Rough figures, taken from calculations and perturbed at random.

Approximate PBE0 transition level above valence band (+1/0) for a nitrogen–silicon defect pair (N_O–Si_Ga) in InGaZnO4 (P2/m, ordered alloy): 2.73 eV.
Note that the approximate PBE0 transition level above valence band (+3/+1) for C on N's site next to Zr on Al's site in wurtzite AlN (P63mc) is 0.30 eV.
At the approximate HSE level, the transition level above valence band (+4/+2) for a chlorine–hydrogen defect pair (Cl_C–H_i) in 4H-SiC (remark: Cl_C–H_i(+4) may not be converged) is 0.3 eV.
What does approximate r²SCAN give for the transition level above valence band (-1/-2) of Hf on La's site next to Sr on La's site in hexagonal La2O3 (P-3m1)? 4.38 eV.
The predicted transition level above valence band (-1/-2) for B on Mg's site next to Sc on Mg's site in MgO (Fm-3m) (remark: B_Mg–Sc_Mg(-2) has rearranged away from the named sites), using approximate r²SCAN, is about 6.30 eV.
For the transition level above valence band (-2/-3) for a nitrogen–vacancy defect pair (N_B–V_B) in h-BN (remark: the host may rearrange around N_B–v_B(-3); N_B–v_B(-3) may not be converged), the approximate r²SCAN value is about 4.0 eV.
Within approximate PBE0, the transition level above valence band (-2/-4) for Al on Hf's site next to Ga on Hf's site in HfZrO4 (Pc, an ordered alloy) (remark: some electrons of Al_Hf–Ga_Hf(-4) may be the host's own; Al_Hf–Ga_Hf(-4) may not be converged) comes to 5.77 eV.
Note on a chlorine–fluorine defect pair (Cl_O–F_i) in monoclinic ZrO2 (P2_1/c): transition level above valence band (0/-1) with approximate r²SCAN is about 4.2 eV.
For a system consisting of a hafnium–vacancy defect pair (Hf_Ge–V_Ge) in quartz-type GeO2 (remark: Hf_Ge–v_Ge(-2) can rearrange into a lower defect), the approximate HSE transition level above valence band (-1/-2) is about 4.3 eV.
The approximate r²SCAN result for the transition level above valence band (-2/-3) of substitutional germanium on the yttrium site (Ge_Y) in cubic Y2O3 (remark: some electrons of Ge_Y(-2) may be the host's own; some electrons of Ge_Y(-3) may be the host's own) is about 4.84 eV.
The approximate r²SCAN prediction for the transition level above valence band (+4/+2) of a lithium–nitrogen defect pair (Li_Zn–N_O) in wurtzite ZnO (P6_3mc) (remark: the host may rearrange around Li_Zn–N_O(+4); the host may rearrange around Li_Zn–N_O(+2)) is -0.64 eV.
At the approximate PBE0 level, the transition level above valence band (0/-1) for a germanium–sulfur defect pair (Ge_Si–S_O) in low quartz (SiO2) is about 7.02 eV.
